AgBr₄Li₂Rb (space group Cmcm, #63) was studied in ML-r2SCAN+rVV10, where its predicted energy band gap equals 3.6 eV.
CdPb₃S₁₂Sr₈ (space group Immm, #71) was studied in ML-r2SCAN+rVV10, where its predicted energy band gap equals 2.0 eV.
Within ML-r²SCAN, Ga₃La₂ (space group Cmcm, #63) is found to have a predicted energy band gap of 0.0 eV.
Within ML-r2SCAN+D4, As₂Ba₅Se₄ (space group P6/mmm, #191) is found to have a predicted energy band gap of 0.6 eV.
NbPdAu (space group Pnma) was studied in ML-r²SCAN, where its predicted energy band gap equals 0.0 eV.
Within ML-r²SCAN, N₄TiY₅ (space group C2/m, #12) is found to have a predicted energy band gap of 0.0 eV.
Within ML-r²SCAN, Ga₂Rh (space group Fm3̄m, #225) is found to have a predicted energy band gap of 0.0 eV.
Within ML-r²SCAN, Ca3MgAl8O16 (space group Pm) is found to have a predicted energy band gap of 5.3 eV.
Ce₃Cr₈Cs₄LaO₃₂ (space group C2, #5) was studied in ML-r2SCAN+U, where its predicted energy band gap equals 0.4 eV.
Hf5PdSb3 (space group P63/mcm) was studied in ML-PBEsol, where its predicted energy band gap equals 0.0 eV.
Within ML-r2SCAN+rVV10, Ge₅La₂S₈ (space group P3̄m1, #164) is found to have a predicted energy band gap of 0.9 eV.
Nb₂₄O₇₂PdZr₇ (space group P1, #1) was studied in ML-r²SCAN, where its predicted energy band gap equals 0.8 eV.